Machine-learning estimates, not calculations

- R-3m RbSmS2(10-11) on P-3m1 CaMg2As2(10-11): surrogate r2SCAN+rVV10 ideal work of separation 0.7 J/m²